Estimates for ideal, clean interfaces

compound & functional & remark & result \\
\hline
tetragonal tin(110) on a cubic thallium bromide (110) substrate & surrogate r²SCAN+rVV10 & this method failed a lab check: work of separation & interface separation energy 0.42 J/m^2 \\
Pm-3m TmAu(111) on Pnma ZrPtGe(001) & surrogate r²SCAN+rVV10 & - & interface separation energy 3.05 J/m^2 \\
hexagonal rhenium(0001) on a hexagonal yttrium fluorosulfide (0001) substrate & surrogate r²SCAN+rVV10 & this method failed a lab check: work of separation & interface separation energy 0.68 J/m^2 \\
cubic niobium nitride (100) on a rhombohedral Bi$_{4}$Se$_{3}$(0001) substrate & surrogate r²SCAN+rVV10 & - & interface separation energy 0.83 J/m^2 \\
I4/mmm Pa(101) on P63mc MgTe(10-10) & surrogate r²SCAN+rVV10 & this method failed a lab check: work of separation & interface separation energy 1.21 J/m^2 \\
cubic palladium(111) on a cubic beryllium telluride (100) substrate & surrogate r²SCAN+rVV10 & this method failed a lab check: work of separation & interface separation energy 2.09 J/m^2 \\
FeB-structured titanium monoboride (101)/platinum(111) interface & surrogate r²SCAN+rVV10 & this method has passed no lab check, and failed one on pairs that react & work of interfacial separation per unit area 4.55 J/m^2 \\
orthorhombic Ca$_{3}$SiO(001) on a rhombohedral Y$_{6}$WO$_{12}$(01-12) substrate & surrogate r²SCAN+rVV10 & - & interface separation energy 1.8 J/m^2 \\
cubic copper(110) on a monoclinic gadolinium tantalate (001) substrate & surrogate r²SCAN+rVV10 & this method failed a lab check: work of separation & interface separation energy 1.07 J/m^2 \\
tetragonal Hf$_{2}$Ge(112) on a cubic molybdenum(100) substrate & surrogate r²SCAN+rVV10 & - & interface separation energy 4.56 J/m^2 \\
wurtzite-structured aluminum nitride (10−10)/thallium(0001) interface & surrogate r²SCAN+rVV10 & this method failed its lab check & work of interfacial separation per unit area 0.95 J/m^2 \\
rhombohedral trinickel diselenide (11-20) on a tetragonal lead titanate (210) substrate & surrogate r²SCAN+rVV10 & this method failed a lab check: work of separation & interface separation energy 1.68 J/m^2 \\
monoclinic Ni$_{3}$Sn$_{4}$(001) on a cubic chromium nitride (100) substrate & surrogate r²SCAN+rVV10 & this method failed a lab check: work of separation & interface separation energy 1.75 J/m^2 \\
hexagonal vanadium diboride (10-12) on a trigonal lanthanum oxysulfide (0001) substrate & surrogate r²SCAN+rVV10 & this method failed a lab check: work of separation & interface separation energy 1.68 J/m^2 \\
tetragonal Hf$_{3}$Si$_{2}$(110) on an orthorhombic scandium monosilicide (010) substrate & surrogate r²SCAN+rVV10 & - & interface separation energy 2.88 J/m^2 \\
baryte-structured barium sulfate (100)/indium(101) interface & surrogate r²SCAN+rVV10 & this method failed a lab check: a work of adhesion's change between two substrates & work of interfacial separation per unit area 0.4 J/m^2 \\
tetragonal Zr$_{3}$Te(110) on a monoclinic tricalcium tungstate (10-1) substrate & surrogate r²SCAN+rVV10 & this method failed a lab check: work of separation & interface separation energy 2.53 J/m^2 \\
I4/mcm Ir3Si(110) on P63/mmc Cr2AlC(0001) & surrogate r²SCAN+rVV10 & - & interface separation energy 6.09 J/m^2 \\
hexagonal magnesium(0001) on a cubic ThRh$_{3}$(100) substrate & surrogate r²SCAN+rVV10 & - & interface separation energy 4.05 J/m^2 \\
AgMg(110) on PdSi(011) (MnP structure) & surrogate r²SCAN+rVV10 & this method has passed no lab check, and failed one on pairs that react & work of interfacial separation per unit area 2.25 J/m^2 \\
Pm-3m Sr3BiN(110) on R-3m CdCN2(01-12) & surrogate r²SCAN+rVV10 & - & interface separation energy 0.83 J/m^2 \\
tetragonal niobium arsenide (101) on a hexagonal Ti$_{2}$GaC(10-10) substrate & surrogate r²SCAN+rVV10 & - & interface separation energy 1.78 J/m^2 \\
monoclinic Sr$_{2}$Ru$_{3}$O$_{10}$(10-1) on a hexagonal tungsten carbide (10-10) substrate & surrogate r²SCAN+rVV10 & - & interface separation energy 2.34 J/m^2 \\
rock salt-structured vanadium nitride (001)/Pt$_{3}$Sn(111) interface & surrogate r²SCAN+rVV10 & this method has passed no lab check, and failed one on pairs that react & work of interfacial separation per unit area 1.73 J/m^2 \\
cubic praseodymium dihydride (110) on a hexagonal zinc oxide (11-20) substrate & surrogate r²SCAN+rVV10 & this method failed a lab check: work of separation & interface separation energy 1.83 J/m^2 \\
hexagonal vanadium diboride (10-11) on a hexagonal molybdenum diselenide (0001) substrate & surrogate r²SCAN+rVV10 & this method failed a lab check: work of separation & interface separation energy 0.44 J/m^2 \\
orthorhombic Ir$_{3}$Si$_{4}$(100) on a titanium dioxide (112) (I4$_{1}$/amd) substrate & surrogate r²SCAN+rVV10 & this method failed a lab check: work of separation & interface separation energy 1.37 J/m^2 \\
hexagonal beryllium(0001) on an orthorhombic lanthanum gallate (100) substrate & surrogate r²SCAN+rVV10 & this method failed a lab check: work of separation & interface separation energy 1.44 J/m^2 \\
cubic yttrium monoselenide (100) on a monoclinic Cu$_{2}$SiSe$_{3}$(010) substrate & surrogate r²SCAN+rVV10 & this method failed a lab check: work of separation & interface separation energy 1.3 J/m^2 \\
tetragonal molybdenum disilicide (001) on a tetragonal Nb$_{4}$O$_{5}$(100) substrate & surrogate r²SCAN+rVV10 & - & interface separation energy 3.7 J/m^2 \\
tetragonal CoPt(101) on a hexagonal zirconium monotelluride (10-10) substrate & surrogate r²SCAN+rVV10 & - & interface separation energy 1.43 J/m^2 \\
Im-3m Cr(111) on Fm-3m ZrO2(111) & surrogate r²SCAN+rVV10 & this method failed a lab check: work of separation & interface separation energy 1.58 J/m^2 \\